Surrogate-model predictions

Within ML-r2SCAN+rVV10, Pnma ZrGe(001) on Fm-3m SrF2(111) (remark: this method failed a lab check: work of separation) is found to have a work of separation (WoS) of 0.87 J m-2.
Within ML-r2SCAN+rVV10, a film of Fd-3m SrPd2 (100) on Cmcm InBr (010) (remark: this method failed a lab check: work of separation) is found to have a work of separation (WoS) of 1.51 J m-2.
a film of Im-3m Fe (110) on Pnma HfSi (001) was studied in ML-r2SCAN+rVV10, where its work of separation (WoS) equals 3.37 J m-2.
Pbcn W2C(101) on Pm-3m YPt3(111) was studied in ML-r2SCAN+rVV10, where its work of separation (WoS) equals 3.74 J m-2.
a film of P63/mmc Zr (0001) on Fm-3m LaSb (100) was studied in ML-r2SCAN+rVV10, where its work of separation (WoS) equals 1.97 J m-2.
Pnma Cr3C2(001) on Pnnm RuSb2(010) was studied in ML-r2SCAN+rVV10 (remark: this method failed a lab check: work of separation), where its work of separation (WoS) equals 2.45 J m-2.
a film of P63/mmc Dy (10-10) on P6/mmm ScB2 (0001) was studied in ML-r2SCAN+rVV10, where its work of separation (WoS) equals 4.32 J m-2.
Within ML-r2SCAN+rVV10, a film of Fm-3m Ir (100) on Fm-3m Ir2P (110) is found to have a work of separation (WoS) of 4.96 J m-2.
Within ML-r2SCAN+rVV10, a film of P2/c YTaO4 (11-1) on Fm-3m KCl (110) is found to have a work of separation (WoS) of 0.5 J m-2.
Within ML-r2SCAN+rVV10, Ccce AuSn4(110) on Cmcm TaB(010) is found to have a work of separation (WoS) of 3.42 J m-2.
Within ML-r2SCAN+rVV10, a film of P4/mbm RbAlF4 (100) on 6H SiC (0001)B is found to have a work of separation (WoS) of 1.09 J m-2.
a film of Fm-3m NbN (100) on Fm-3m Th (100) was studied in ML-r2SCAN+rVV10, where its work of separation (WoS) equals 2.6 J m-2.